According to ML-HSE06 + spin-orbit coupling, In0.5Al0.25Ga0.25As/In0.875Al0.125P on In0.625Al0.375As(001) (remark: this method failed a lab check) has a valence band offset of In₀.₅Al₀.₂₅Ga₀.₂₅As with respect to In₀.₈₇₅Al₀.₁₂₅P of 0.3 eV.

At the ML-DFT-r2SCAN level, KBaYB₆O₁₂ (space group R3) shows a m_e* of 0.6 m_0.

According to ML-DFT-r2SCAN, Sr₂Ir₂Mg₃Sn (space group Cm) has a formation energy from the elements of -0.4 eV atom⁻¹.

According to ML-DFT-r2SCAN, a dilute Ge solute in W (space group Im-3m) has a heat of solution with respect to the pure elemental solute of 1.2 eV.

At the ML-DFT-r2SCAN level, PtGa2 on N-terminated diamond(110) shows an interface energy per unit area of 5.1 J m-2.

At the ML-DFT-r2SCAN level, La₃PdRh₂ (space group Cmmm) shows a K_0 of 82 GPa.

At the ML-r²SCAN+rVV10 level, Li₂La₂Sn₂Mo₉O₂₄ (space group R3m) shows a K_0 of 97 GPa.

At the ML-r²SCAN+rVV10 with HSE06 band edges level, TaS₂/1L-WSe₂ (remark: this method failed a lab check) shows an n-SBH of 1.9 eV.

According to ML-DFT-PBEsol, LaMg₂GeSbC (space group P4/mmm) has a formation energy from the elements of -0.4 eV atom⁻¹.

At the ML-r²SCAN+rVV10 level, amorphous Al53Si24Mg23 oxide (remark: a learned potential made the glass) shows a gravimetric density of 2.9 g/cm³.

At the ML-DFT-r2SCAN level, HfF₄ (space group P2₁/m) shows a K_0 of 108 GPa.

At the ML-r²SCAN+rVV10 with HSE06 band edges level, I4/mcm SrS2(112) on I-42d MgGeAs2(001) shows a valence band offset of SrS₂ with respect to MgGeAs₂ of -0.5 eV.

According to ML-r²SCAN+rVV10, amorphous TaSiAlOx (Ta:Si:Al = 63:19:18) (remark: a learned potential made the glass) has an energy of formation ΔE_f of -3.0 eV atom⁻¹.

According to ML-HSE06 + spin-orbit coupling, GaAs0.75P0.25/Al0.9375Ga0.0625As0.5Sb0.5 on GaAs(001) (remark: this method failed a lab check) has a conduction band offset of Al₀.₉₃₇₅Ga₀.₀₆₂₅As₀.₅Sb₀.₅ with respect to GaAs₀.₇₅P₀.₂₅ of -0.1 eV.

According to ML-DFT-r2SCAN, a solid solution of calcium in nickel at a temperature of 450 K has a grain-boundary segregation free energy ΔG_seg of -1.6 eV.

According to ML-DFT-r2SCAN, MgY2Ga9 (space group P4/mmm) has a Drude plasma frequency of 6.5 eV.

At the ML-r²SCAN with HSE06 band edges level, an aluminum-for-zinc substitution (Al_{Zn}) in ZnSnP₂ (space group I4̄2d) (remark: further charges may be stable) shows a (+/0) level relative to the valence band maximum of 1.6 eV.

At the ML-r²SCAN+rVV10 with HSE06 band edges level, the NiSi(111)/PbCl₂(001) interface (remark: this method failed a lab check) shows an n-SBH of 1.2 eV.

At the ML-DFT-r2SCAN level, TiBe (space group Fd-3m) shows an intraband plasma energy at the r2SCAN level of 2.9 eV.

According to ML-DFT-r2SCAN, the (01-11) surface of Cu4PdSn (space group P3m1) has a surface energy γ of 1.2 J m-2.

At the ML-DFT-HSE06 level, a nitrogen-for-oxygen substitution (N_{O}) in AgGeSbO₅ (space group C2/c) (remark: further charges may be stable) shows a (0/-) level relative to the valence band maximum of 1.5 eV.

At the ML-DFT-r2SCAN level, the (001) surface of K8Ta6O19 (space group I4/m) shows a surface energy γ of 0.5 J m-2.

At the ML-DFT-r2SCAN level, SrRu₂(P₂O₇)₂ (space group P1̄) (remark: without LO-TO splitting) shows an ω_max(Γ) of 1203 1/cm.

At the ML-r²SCAN with HSE06 band edges level, the Ni₅Ga₃/AlSb(001) interface (remark: this method failed a lab check) shows an n-SBH of 1.0 eV.

According to ML-r²SCAN with HSE06's shift, amorphous Zr–Sb–Se (23 at.% Zr, 17 at.% Sb and 60 at.% Se) (remark: a learned potential made the glass; this method failed a lab check) has an estimated Tauc gap of 1.6 eV.

At the ML-DFT-PBEsol level, Ti₈FeRu₃O₂ (space group Cmmm) shows a shear elastic modulus of 104 GPa.

According to ML-DFT-r2SCAN, Sn5Ni4Pt (space group P4/mmm) has a Drude plasma frequency of 6.0 eV.

At the ML-r²SCAN+rVV10 level, amorphous Si-Y-B-O-N (cation ratio Si:Y:B = 63:24:13, N/(N+O) = 0.6) (remark: a learned potential made the glass) shows an energy of formation ΔE_f of -2.0 eV atom⁻¹.

At the ML-r²SCAN+rVV10 level, CsYGeS₃ (space group P2₁/m) shows a m_h of 1.1 m_0.

At the ML-r²SCAN+rVV10 level, Pd(111)/TaN(110) (rock salt structure) (remark: this method failed a lab check) shows a work of interfacial separation per unit area of 4.4 J m-2.

According to ML-DFT-HSE06, MnC4N6 (space group P42/mnm) has a low-frequency dielectric constant of 4.4.

At the ML-DFT-r2SCAN level, La₈Ga₇SbO₂₄ (space group P2₁) shows a K_0 of 162 GPa.